Task: estimate the ML-r2SCAN result for Ti$_4$FeCo$_4$Ir$_3$ in I4/mmm.
Answer: ρλ 21.4 ×10⁻¹⁶ Ω m²

Task: estimate the ML-r2SCAN result for YIrBi$_2$ in Cmcm.
Answer: ρλ 25.3 ×10⁻¹⁶ Ω m²